Machine-learning estimates, not calculations

Task: estimate the ML-HSE06 result for the P-on-Si substitution immediately neighbouring the C monovacancy in 3C-SiC.
Answer: Fermi-level-dependent binding energy at mid-gap -0.29 eV

Q: What does surrogate HSE06 give for S occupying one O site as a nearest neighbour of Mo on the In sublattice in bixbyite In2O3 (Ia-3)?
A: The binding energy (positive if they attract) (Mo_In(+3) + S_O(+4) → Mo_In–S_O(+7)) is -3.21 eV.